Predictions of a model fitted to DFT (not first-principles results):

Formula & Space group & Case & Method & Result \\
\hline
BaZn3ScGaS7 & P63mc & - & ML-r2SCAN & e⁻ polaron eff. mass 1.35 m_e \\
TiMoSe4 & P2/m & - & ML-r2SCAN+rVV10 & interband part of Im ε(ω) at a photon energy of 3 eV 8.4 \\
Sr4Cr3Cd3CuO13 & Cc & - & ML-r2SCAN+U & largest local moment 2.23 Bohr magnetons \\
CuAu6Al2 & Fmmm & - & ML-r2SCAN & width of the energy range where the principal components of Re ε differ in sign 0.000 eV \\
Ti2AlCu2Rh & P4/mmm & - & ML-r2SCAN & interband part of Im ε(ω) at a photon energy of 1.25 eV 35.1 \\
K2LiAsS4 & I-4 & - & ML-r2SCAN+rVV10 & predicted Eg (direct) 2.34 eV \\
Na12MnCdSn3O15 & R-3 & neutral O vacancy & ML-r2SCAN & vacancy-induced change in total magnetic moment 0.002 Bohr magnetons \\
Ca3Mg5AlCu5 & I-42m & - & ML-r2SCAN & interband part of Im ε(ω) at a photon energy of 5 eV 2.95 \\
Zr3GeO8 & P-43m & at a temperature of 300 K & ML-r2SCAN & ω at 90% κph accumulation 267 cm-1 \\
TiVSe4 & C2/m & - & ML-r2SCAN+rVV10 & 450 nm reflectance 34.1 % \\
CaMg2Zn & Cmcm & - & ML-r2SCAN & maximum Drude plasma frequency 5.36 eV \\
Be4S2Se3 & P-4m2 & - & ML-r2SCAN & predicted band gap with SOC 2.20 eV \\